{"compound": "hexagonal Na3Zn2AuO3", "space_group": "No. 189", "system": "missing oxygen atom, at the chemical potential limit most favorable to the defect", "method": "ML-r²SCAN with HSE06 band edges", "remark": "further charges may be stable", "formation energy for EF in the middle of the band gap [eV]": 1.83}